Estimates, from a fitted model

# ML-estimated thermal conductivity [W m⁻¹ K⁻¹]; ML-estimated average volume per atom [Å³]; ML-estimated enthalpy of formation from the elements [eV/atom]; ML-estimated bulk modulus K [GPa]
Hf3Ca4Se10: 1.3 25.5 -1.8 53
Ir0.5626Bi0.0174Rh0.36Te2: 7.4 23.4 -0.37 90
La2Ca2H3Br7: 1.6 25.5 -1.9 28
ordered Ca2Sn0.75Ge0.25: 1.0 31.0 -0.72 36
Mn1.13Sb0.98P0.02: 7.2 20.9 -0.22 36
CuCo0.45Ge1.55S4: 1.6 20.2 -0.48 44
BiK2Cl5O20: 1.1 14.86 -0.43 21
CuCr0.98Sn1.02S4: 1.3 18.85 -0.65 78
Ag0.95Cu0.05FeSe2 [I-42d]: 2.4 23.1 -0.29 46
RhGe3 [Im-3]: 9 16.95 -0.25 120
KNb0.2Ta0.8O3: 5.9 13.03 -2.9 160
Cu3NbS3.69Se0.31: 3.2 20.4 -0.70 44
BiTiP: 5.5 19.57 -0.64 90
Rh2C2O7: 13 9.87 -1.2 140
NiEu2S4: 1.7 20.3 -1.6 71
Fe1.88Ce0.12O3: 7.4 10.46 -1.8 200
BiAg3Se4: 0.70 23.9 -0.18 50
InBaTe3 [P-3]: 0.50 36.5 -1.1 27
GaCeO3 [Pnma]: 4.5 11.74 -3.1 180
BaSr5Te6 [C2/m]: 2.9 37.6 -2.0 36
Sr11Zn3Sb4Pt6O20: 1.3 15.91 -2.2 100
ordered Al1.25In0.75O3: 9 10.36 -2.9 200
Co2GdP2: 19 14.29 -1.0 110
Mn0.97Fe0.016Hg0.004Mg0.005CO3: 4.5 10.31 -1.8 110